Surrogate-model predictions

| Crystal | Theory | Remark | Work of separation W$_{sep}$ [J/m²] |
|---|---|---|---|
| Ca(001) on MoC(10−11) (tungsten carbide structure) | ML-predicted r2SCAN+rVV10 | this method has passed no lab check, and failed one on pairs that react | 2.4 |
| Pm-3m HfRu(100) on C2/c Cu6Sn5(001) | ML-predicted r2SCAN+rVV10 | - | 3.73 |
| β-Co (100)/tetragonal NbPd$_{3}$ (001) interface | ML-predicted r2SCAN+rVV10 | - | 4.92 |
| I41/amd YSi2(001) on I-42d CuInSe2(110) | ML-predicted r2SCAN+rVV10 | this method failed a lab check: work of separation | 0.85 |
| P63/mmc Co(10-10) on Pm-3n V3Sb(100) | ML-predicted r2SCAN+rVV10 | - | 3.93 |
| Rh(001) on N-ended Ta2N(0001) (ε-Fe2N structure) | ML-predicted r2SCAN+rVV10 | this method has passed no lab check, and failed one on pairs that react | 3.39 |
| Fd-3m Ti2C(111) on Fm-3m Co2FeAl(111) | ML-predicted r2SCAN+rVV10 | - | 4.71 |
| hexagonal Co (10-10)/trigonal TiSe$_{2}$ (0001) interface | ML-predicted r2SCAN+rVV10 | - | 1.29 |
| rhombohedral Ni$_{3}$S$_{2}$ (10-11)/orthorhombic FeP$_{2}$ (101) interface | ML-predicted r2SCAN+rVV10 | this method failed a lab check: work of separation | 2.25 |
| P21/m MoTe2(001) on F-43m InAs(110) | ML-predicted r2SCAN+rVV10 | this method failed a lab check: work of separation | 0.25 |
| rhombohedral Bi$_{3}$Se$_{4}$ (0001)/CsCl-type YAg (100) interface | ML-predicted r2SCAN+rVV10 | - | 3.77 |
| hexagonal AuSn (10-11)/orthorhombic PdSi (101) interface | ML-predicted r2SCAN+rVV10 | - | 1.88 |